Machine-learning estimates, not calculations

At the estimated HSE06 level, an Ag atom occupying a Hf site next to substitutional Mo on the Hf sublattice in monoclinic HfO2 (P21/c) (remark: shallow levels aren't counted) shows a ε(-2/-3) above the valence band maximum of 3.98 eV.